Approximate values: calculated results with some random noise added.

As for the (W_Mo + C_S) complex in molybdenite (molybdenum disulphide) (P63/mmc), the charge-state transition level (0/1−) referenced to the VBM with approximate hybrid DFT (HSE06) comes out at about 0.72 eV.
Approximate PBE0 charge-state transition level (1+/0) referenced to the VBM for the (V_N + O_N) complex in wurtzite aluminum nitride (P63mc): about 4.49 eV.
Using approximate hybrid DFT (HSE06), we find that the charge-state transition level (1+/0) referenced to the VBM for the (N_B + N_B) complex in h-boron nitride (P63/mmc) is 2.21 eV.
Q: What is the approximate hybrid DFT (HSE06) charge-state transition level (0/2−) referenced to the VBM for the (Ge_Zr + Ge_Zr) complex in monoclinic zirconium dioxide? A: 3.89 eV.
